Learned estimates of DFT results (not calculations).

Calculations on Rb3Ni2PaO6 in C2/m, monoclinic with ML-hybrid DFT (HSE06) yield a predicted energy gap of 4.50 eV.
Calculations on Rb2PoSe4 in C2/m, monoclinic with ML-DD-RSH-CAM with spin-orbit coupling yield a predicted energy gap of 1.81 eV.
With ML-hybrid DFT (HSE06), we obtain for InVTe2O8 in P2_1/c, monoclinic a predicted energy gap of 4.10 eV.
With ML-hybrid DFT (HSE06), we obtain for Rb2Re3S6 in C2/c, monoclinic a predicted energy gap of 2.22 eV.
With ML-hybrid DFT (HSE06), we obtain for Ca12H9N3O2Te in P-1, triclinic a predicted energy gap of 3.10 eV.
Calculations on Mn4As2O9 in Pbam, orthorhombic with ML-hybrid DFT (HSE06) yield a predicted energy gap of 3.23 eV.
Calculations on Al3GaP4 in Pmn2_1, orthorhombic with ML-hybrid DFT (HSE06) yield a predicted energy gap of 2.41 eV.
Calculations on Ca5GeP2 in Cmce, orthorhombic with ML-G0W0 with spin-orbit coupling yield a predicted energy gap of 0.93 eV.
With ML-hybrid DFT (HSE06), we obtain for Rb4CoSi2O7 in P-1, triclinic a predicted energy gap of 4.22 eV.
With ML-hybrid DFT (HSE06), we obtain for PrCuIO6 in C2, monoclinic (remark: 4f levels left out) a predicted energy gap of 3.36 eV.
With ML-HSE06+D3, we obtain for ZnF3H9P2O6N·H2O in P-1, triclinic a predicted energy gap of 7.21 eV.
Calculations on Ba3Mn2(CN2)5 in C2/m with ML-hybrid DFT (HSE06) yield a predicted energy gap of 3.59 eV.